Properties predicted by machine learning for real and hypothetical materials (not first-principles results)

At the ML-DFT-HSE06 level, interstitial O in NaSb3O4Cl2 in Amm2 (remark: further charges may be stable) shows a donor level (+1/0) above Ev of 0.5 eV.
According to ML-DFT-HSE06, Nb on Ti's site in MgTiO3 in R-3 (remark: further charges may be stable) has a donor level (+1/0) above Ev of 4.4 eV.
According to ML-DFT-HSE06, Ca_Na in cubic NaCaAs in No. 216 (remark: further charges may be stable) has a donor level (+1/0) above Ev of 2.1 eV.
According to ML-r2SCAN with HSE06 band edges, Vac_O in bixbyite-type Bi2O3 (remark: further charges may be stable) has a donor level (+1/0) above Ev of 2.3 eV.